Surrogate-model predictions (not simulated directly):

Nb4CsO5F (space group No. 38) by ML-HSE06 hybrid DFT -> estimated band-gap energy 0.0 eV
Ca4La2GeSe5 (space group C2/m) by ML-HSE06 hybrid DFT -> estimated band-gap energy 0.5 eV
Ca4Mg4Ru3H22 (space group P-43m) by ML-HSE06 hybrid DFT -> estimated band-gap energy 4.0 eV
MnHg2AgS4 (space group No. 121) by ML-HSE06 hybrid DFT -> estimated band-gap energy 0.0 eV
NiAg2F4 (space group No. 55) by ML-HSE06 hybrid DFT -> estimated band-gap energy 2.7 eV
C13H8F2N4S (space group C2/c) by ML-HSE06 hybrid DFT -> estimated band-gap energy 3.4 eV
Sr7PdNb24O72 (space group P1) by ML-HSE06 hybrid DFT -> estimated band-gap energy 2.6 eV
Ga3RuAu2O12 (space group P21/c) by ML-HSE06 hybrid DFT -> estimated band-gap energy 1.3 eV
Be2AsP (space group P212121) by ML-DD-RSH-CAM with spin-orbit coupling -> estimated band-gap energy 1.2 eV
boron iodide (BI3) (space group No. 176) by ML-HSE06 hybrid DFT -> estimated band-gap energy 3.5 eV
PbSiC2 (space group No. 33) by ML-HSE06 with spin-orbit coupling -> estimated band-gap energy 1.8 eV
Li2MnTiO4 (space group P4122) by ML-G0W0 with spin-orbit coupling -> estimated band-gap energy 3.0 eV